Predictions of a model fitted to DFT for known or invented materials (not calculations)

Be₃TiMgN₄ (space group No. 148), calculated at 300 K | ML-r²SCAN | monoisotopic lattice thermal conductivity: 17 W m-1 K-1
lanthanum silver oxysulfide (space group No. 146) | ML-r²SCAN (remark: without LO-TO splitting) | highest-frequency Γ mode without LO–TO splitting: 438 cm⁻¹
crystalline Ti₃Mg on top of a-HfO₂ | ML-r²SCAN (remark: a learned potential made the glass) | rigid work of separation: 3.9 J/m^2
(110) Nd₅Tb₅Na₄Cs₆Te₂₀ surface (space group No. 2), from the bulk band edges | ML-HSE06 (remark: 4f levels left out) | ionization potential (IP): 4.6 eV
(041) ZnYCsSe₃ surface (space group No. 63) | ML-r²SCAN | specific surface energy: 0.4 J/m^2
GaNbSi (space group No. 43) | ML-r²SCAN | plasma frequency: 4.5 eV
hafnium in palladium at 450 K | ML-r²SCAN | ΔG_seg at grain boundaries: 0.0 eV
Mn6FeCu6Os (space group P6mm), (20-21) surface | ML-r²SCAN | WF: 4.3 eV
C₁₀H₁₆O₅ (space group No. 1) | ML-r²SCAN | ε_s: 3.7
Rb5LiO2Se (space group P4/mmm) | ML-r2SCAN+rVV10 | conduction-band effective mass: 0.5 m_e
ZnFe₁₄V (space group No. 65) | ML-r²SCAN | formation enthalpy: 0.0 eV/atom
Cmcm Nb2B3(010) on C2/m Zn2V2O7(111) | ML-r2SCAN+rVV10 with HSE06 band edges (remark: this method failed a lab check) | electron Schottky barrier: 0.3 eV